Machine-learning estimates, not calculations

| Formula | Space group | Case | Theory | Remark | Result |
|---|---|---|---|---|---|
| HfO2 | Pca21 | Zr on Hf's site next to interstitial Cu | ML-HSE06 | - | binding energy of the complex formed via Zr_Hf(0) + Cu_i(+3) → Zr_Hf–Cu_i(+3) 0.06 eV |
| corundum (Al2O3) | - | Mg_Al-Na_i complex | ML-HSE06 | shallow levels aren't counted | transition level for 0/-2 relative to the VBM 8.02 eV |
| 4H-SiC | P63mc | Bi occupying one C site adjacent to interstitial O | surrogate HSE06 | - | binding energy (positive if they attract) (between neutral defects) 1.14 eV |